| Formula | Symmetry | Theory | Remark | top zone-centre optical mode [1/cm] |
|---|---|---|---|---|
| SiHf2O6 | Cm | ML-r2SCAN meta-GGA | without LO-TO splitting | 984 |
| Sn4SeS5 | C2/m | ML-r²SCAN+rVV10 | without LO-TO splitting | 285 |
| CsRbVO3 | C2/m | ML-r²SCAN+rVV10 | without LO-TO splitting | 879 |
| LaMg2NbN4 | Pnma | ML-r2SCAN meta-GGA | without LO-TO splitting | 851 |
| α-Na2UO4 | - | ML-r²SCAN+rVV10 | without LO-TO splitting | 738 |
| MnScGaS4 | Pnma | ML-r2SCAN meta-GGA | without LO-TO splitting | 395 |
| Al3Si7Bi6Sb3 | C2 | ML-r²SCAN+rVV10 | without LO-TO splitting | 463 |
| Zn3GeO4 | Iba2 | ML-r2SCAN meta-GGA | without LO-TO splitting | 672 |